# A fitted model's guesses for materials that may not exist (not simulated directly)

Q: What does ML-r²SCAN with HSE06 band edges give for BAs(001) contacted by Ti3AlC2 (remark: this method failed a lab check)?
A: The ΦBn is 1.1 eV.

Task: estimate the ML-r²SCAN with HSE06 band edges result for ZnSe(110) contacted by IrSn2 (remark: this method failed a lab check).
Answer: ΦBn 1.1 eV

Task: estimate the ML-r²SCAN with HSE06 band edges result for Ga2AsSb(110) contacted by LaNi3 (remark: this method failed a lab check).
Answer: ΦBn 0.0 eV

Q: What does ML-r²SCAN with HSE06 band edges give for 4H-SiC(000-1) contacted by HfNi2Ga (remark: this method failed a lab check)?
A: The ΦBn is 1.4 eV.

Q: What does ML-r²SCAN with HSE06 band edges give for 4H-SiC(000-1) contacted by Sr5Si3 (remark: this method failed a lab check)?
A: The ΦBn is 2.4 eV.

Task: estimate the ML-r²SCAN with HSE06 band edges result for AlGaN2(0001) contacted by Er (remark: this method failed a lab check; 4f levels left out).
Answer: ΦBn 1.2 eV

Q: What does ML-r²SCAN with HSE06 band edges give for Si(111) contacted by CuZn, with segregated Li (remark: this method failed a lab check)?
A: The ΦBn is 0.5 eV.

Task: estimate the ML-r²SCAN with HSE06 band edges result for GaAs(001) contacted by Pd3Pb (remark: this method failed a lab check).
Answer: ΦBn 0.7 eV